ML-r²SCAN predicts that NbNiRhCu (I-4m2) has a plasma frequency of 4.7 eV. ML-DD-RSH-CAM gives the point defect Cr(Zn) in ZnMo2O7 (P21, #4) (remark: further charges may be stable) a transition level above valence band (0/-1) of 6.1 eV. ML-r²SCAN+rVV10 with HSE06 band edges predicts that cubic CdF2(111) contacted by cubic PtAl(100) (remark: this method failed a lab check) has an electron barrier of 0.3 eV. ML-r²SCAN gives a (1 1 -1) slab of Cs4TmLu3O8 (P21/c, #14) a surface energy of 0.5 J/m2.